Estimates, from a fitted model

Quick answer: NaAsPdO₄ [I4/mcm, tetragonal] has a room-temperature ML-estimated lattice constant c of 10.2 Å.
Quick answer: Zr₉Si₄Ni₂ [P4/mbm, tetragonal] has a room-temperature ML-estimated lattice constant c of 4.20 Å.